crystal & space group & system & theory & energy to exchange two nearby atoms [eV] \\
\hline
Zn$_4$OSe$_3$ & P-43m & O_Se + Se_O antisite pair, charge: 0 & ML-DFT (r2SCAN) & -0.21 \\